Calculated results with some random noise added

According to approximate HSE06 hybrid DFT, Mg on Hf's site next to Ti on Hf's site in HfO2 (Pca21) (remark: the host may rearrange around Mg_Hf–Ti_Hf(0); the host may rearrange around Mg_Hf(0)) has a binding energy (positive if they attract) (Mg_Hf(0) + Ti_Hf(0) → Mg_Hf–Ti_Hf(0)) of 1.17 eV. According to approximate HSE06 hybrid DFT, O on N's site next to interstitial H in wurtzite AlN (P63mc) has a binding energy (positive if they attract) (O_N(+1) + H_i(+1) → O_N–H_i(+2)) of -0.89 eV. At the approximate HSE06 hybrid DFT level, the complex formed by a vanadium dopant on a Si site and H in an interstitial position in 4H-CSi (P6_3mc) shows a binding energy (positive if they attract) (vanadium_Si(-1) + H_i(-1) → vanadium_Si–H_i(-2)) of 0.45 eV.